Calculated results with some random noise added

## 4H-SiC, first-neighbour pair formed by P at a site normally held by C and a vacancy on the C sublattice
approximate HSE06 results
fixed-charge binding energy (q = -1): 1.85 eV

## ferroelectric orthorhombic HfO2, Si_Hf-Y_Hf complex
approximate HSE06 results
neutral binding energy: 0.7 eV

## diamond (C), one Al atom in place of a host C atom adjacent to N occupying one C site
approximate HSE06 results
pair binding energy (Al_C(0) + N_C(+1) → Al_C–N_C(+1)): 2.51 eV

## c-Si, In_Si-Cr_i pair
approximate HSE06 results
binding energy with the Fermi level at mid-gap: 0.39 eV

## bulk hexagonal BN, single Al atom replacing B next to Al on the B sublattice
approximate HSE06 results
remark: Al_B–Al_B(0) has rearranged away from the named sites
charge-conserving binding energy for Al_B(0) + Al_B(0) → Al_B–Al_B(0): 0.6 eV

## monoclinic ZrO2, Al on the Zr sublattice and N on the O sublattice side by side
approximate HSE06 results
Fermi-level-dependent binding energy at the conduction band's bottom: -0.43 eV

## zinc-blende GaAs, N occupying one As site next to an extra Li atom between lattice sites
approximate HSE06 results
remark: the host may rearrange around N_As–Li_i(-1)
defect-pair binding energy for N_As(0) + Li_i(+1) + 2 e⁻ → N_As–Li_i(-1): 0.01 eV

## diamond-cubic Ge (Fd-3m), complex of Ga on the Ge sublattice and substitutional Si on the Ge site at nearest-neighbour separation
approximate HSE06 results
binding energy (positive if they attract) (Fermi level at mid-gap): 0.15 eV